Approximate values: calculated results with some random noise added.

Going by approximate r2SCAN, the ΔE relative to the closest pair (lowest found, q = -2, d = 4.06 Å) for a defect pair of O-site N and Zr-site Y (N_O–Y_Zr) in tetragonal ZrSiO4 (zirconium(IV) silicate) (I41/amd) should be -0.5 eV.
For the GdNbO4(110) [C2/c]/LiRhO2(0001) [R-3m] heterointerface (remark: 4f levels left out), the approximate r2SCAN+rVV10 with HSE06 band edges valence-band edge of GdNbO4 above that of LiRhO2 is about -1.30 eV.
The approximate r2SCAN+rVV10 with HSE06 band edges prediction for the conduction-band edge of PbO above that of PtSe2 of 1L-PbO/1L-PtSe2 is 1.9 eV.
Question: For a defect pair of Ga-site B and Ga-site Be (B_Ga–Be_Ga) in GaN (gallium mononitride), what is the Eb for neutral defects (energy released on pairing) in approximate HSE06? Answer: 0.70 eV.
This section concerns a defect pair of an O vacancy and a H interstitial (V_O–H_i) in sinoite (disilicon dinitride oxide) (remark: the atom fills the vacancy), whose metastable (+/0) thermodynamic transition level above the valence band edge in approximate HSE06 is 3.99 eV.
Within the approximate r2SCAN approximation, the Eb for (O_N-S_N)^× from O_N′ + S_N^• (energy released on pairing) for O on N's site next to S on N's site in wurtzite AlN (P63mc) takes the value 1.28 eV.
Based on approximate HSE06, the (3+/2+) thermodynamic transition level below the conduction band edge for Zr on Al's site next to a vacancy of N in wurtzite AlN (P63mc) is estimated at 4.9 eV.
